Ag1 Ga2 Se2 Te2 Tl1 [C2/m] / ML-DFT-r2SCAN / E_form -0.48 eV atom⁻¹
Ba1 Cd3 In1 O13 Pr2 Sc3 [P-1] / ML-DFT-r2SCAN / Tr(κ_L)/3 of the isotopically pure material at 300 K (BTE, r2SCAN functional) 2.39 W/(m·K)
Bi6 Ca12 La1 Pt9 Y2(110) surface [P1] / ML-DFT-r2SCAN / E_surf 0.77 J m⁻²
As1 Cu3 Se3 [Pnma], As-on-Se antisite (As_Se), at the chemical potential limit most favorable to the defect / ML-r²SCAN with HSE06 band edges (remark: further charges may be stable) / formation energy with the Fermi level at midgap 0.55 eV
potassium manganese niobium chloride (K2MnNb6Cl18) [R-3] / ML-r²SCAN+U+rVV10 / valence-band hole effective mass 5.4 m_e
non-crystalline Te-S-Sn-Sb (33 at.% S, 28 at.% Sn and 5 at.% Sb, balance Te) / ML-r²SCAN+rVV10 (remark: a learned potential made the glass) / per-atom formation energy -0.16 eV atom⁻¹
intermetallic IrPd10Rh3(021) surface [Cmmm] / ML-DFT-r2SCAN / work function 4.90 eV
beryllium calcium tungsten oxide (Be2CaWO6) [I4/m] / ML-DFT-r2SCAN / Tr(κ_L)/3 of the isotopically pure material at 300 K (BTE, r2SCAN functional) 5.8 W/(m·K)
ScB12 (111) with a BaCu2Se2 (001) overlayer / ML-r²SCAN+rVV10 (remark: this method failed a lab check) / interface separation energy 2.28 J m⁻²
zinc molybdenum oxide (Zn3MoO6) [P6322] / ML-HSE06, on the structure from r²SCAN+rVV10 / ε_∞ (HSE06) 4.93
Cd4 O1 Se3 [Pmm2], Se-on-Cd antisite (Se_Cd) / ML-DFT-HSE06 (remark: further charges may be stable) / (1+/0) donor level above the valence band 0.59 eV
As1 Cd1 Rb1 S4 [P21/c] / ML-r²SCAN+rVV10 / compression modulus 19.1 GPa
RuAl (110)/LaInO3 (010) (orthorhombic perovskite structure) interface / ML-r²SCAN+rVV10 (remark: this method failed a lab check) / work of interfacial separation per unit area 2.49 J m⁻²
ordered Ba0.5Sr0.5F2 [R-3m] / ML-DFT-r2SCAN / conduction-band effective mass 0.55 m_e
amorphous Al83Pt17 oxide / ML-r²SCAN+rVV10 (remark: a learned potential made the glass) / density (d) 4.28 g/cm³
calcium sodium phosphide (CaNaP) [P21/m] / ML-DFT-r2SCAN / conduction-band effective mass 0.39 m_e
B2 Ir1 O6 Y1(02-21) surface [R-3] / ML-DFT-r2SCAN / E_vac − E_VBM 5.08 eV
Rh (001)/K-terminated KMgF3 (001) (cubic perovskite structure) interface / ML-r²SCAN+rVV10 with HSE06 band edges / E_c − E_F at the interface 5.71 eV
monolayer arsenene on Cd(0001) / ML-r²SCAN+rVV10 / work per unit area to rigidly separate the interface 0.44 J m⁻²
MgIr2 on BeTe(001) / ML-DFT-r2SCAN / areal energy density of the interface 0.63 J m⁻²
Al (110) contact to single-layer SnO / ML-r²SCAN+rVV10 / work per unit area to rigidly separate the interface 0.63 J m⁻²
β-Al0.25In0.5Ga1.25O3/β-Ga1.75Al0.25O3 interface on β-Ga2O3(−201) / an ML model of a dielectric-dependent hybrid+SOC (remark: this method failed a lab check) / conduction band offset ΔE_c (positive if lower in the first layer) 0.22 eV
Cu2 Ge1 Mn1 S1 Te3 [P1], neutral vacancy on the Cu sublattice (V_Cu), under copper-rich conditions / ML-DFT-r2SCAN / E_f 0.30 eV
Ir2MgCu [Fm-3m] / ML-r²SCAN+rVV10 / E_form -0.03 eV atom⁻¹
WCu2Se4 in bilayer form / ML-r²SCAN+rVV10 (remark: this method failed a lab check) / separation work 0.311 J m⁻²
spinel hafnium(IV) nitride, C replacing N (C_N) / ML-r²SCAN with HSE06 band edges (remark: further charges may be stable) / (0/1−) acceptor level above the valence band 0.66 eV
intermetallic Zr3Al2Sn [Fddd] / ML-DFT-r2SCAN / compression modulus 109 GPa
As3 O9 Ru1(01-1) surface [P-1], from the bulk band edges / ML-DFT-r2SCAN / E_vac − E_VBM 6.97 eV
silver gallium aluminum selenide (Ag2GaAlSe4) [I-4], Si replacing Al (Si_Al), at the chemical potential limit most favorable to the defect / ML-r²SCAN+rVV10 with HSE06 band edges (remark: further charges may be stable) / formation energy with the Fermi level at midgap 0.51 eV
aluminum selenate (Al2(SeO4)3) [R-3] / ML-DFT-HSE06 / electronic dielectric constant 2.64
rhodium telluride (Rh5Te6) [P-3m1] / ML-r²SCAN+rVV10 / compression modulus 110 GPa
germanium arsenide (GeAs) [P63/m], As-on-Ge antisite (As_Ge) / ML-r²SCAN+rVV10 with HSE06 band edges (remark: further charges may be stable) / (1+/0) donor level above the valence band 0.90 eV